Surrogate-model predictions

cubic HfB12 (100)/hexagonal LaCu2 (0001); estimated r2SCAN+rVV10; work of separation 3.44 J/m²
hexagonal WC (10-11)/antifluorite K2Te (111); estimated r2SCAN+rVV10 (remark: this method failed a lab check: work of separation); work of separation 0.63 J/m²
I4/mcm Fe2B(001) on I4/mmm In(110); estimated r2SCAN+rVV10; work of separation 2.51 J/m²
P42/mnm CrO2(100) on I-42m Cu2CdSiTe4(001); estimated r2SCAN+rVV10 (remark: this method failed a lab check: work of separation); work of separation 0.89 J/m²